LiVTeSi (F-43m, no. 216) was studied in ML-r2SCAN, where its E_form equals -0.31 eV per atom.